# Approximate values from a learned model (not simulated directly)

crystal  symmetry  case  theory  remark  result
LuAgGa2Te6 homobilayer  -  -  ML-r2SCAN+rVV10  this method failed a lab check  interfacial work of separation 0.308 J/m²
ordered Mo0.75W0.25Se1.75S0.25  R3m  antisite Se on the W sublattice (SeW)  ML-HSE06  further charges may be stable  (0/-) acceptor level above the valence band 0.79 eV
SrPdIn4  Cmcm  -  ML-r2SCAN  -  room-temperature resistivity 18.8 μΩ cm
LiNi2IO6  P21/c  at 300 K  ML-r2SCAN  -  isotopically pure lattice thermal conductivity 3.8 W/m-K
Ge0.83Zr0.17O2 glass  -  -  ML-r2SCAN  a learned potential made the glass  total dielectric constant (electronic + ionic) 7.6
CLu2N6Si4  Cccm  temperature: 300  ML-r2SCAN  -  isotopically pure average lattice thermal conductivity at room temperature (r2SCAN, BTE) 4.1 W/m-K
MoV3  Immm  -  ML-r2SCAN  -  shear modulus 48.5 GPa
BaLaO6SrW  Pc  -  ML-r2SCAN+U  -  electron effective mass 2.29 m_e